Estimated by a model fitted to DFT

## P63/mmc Zn(0001) on I41md NbP(001)
ML-estimated r2SCAN+rVV10 results
interfacial work of separation: 3.15 J m⁻²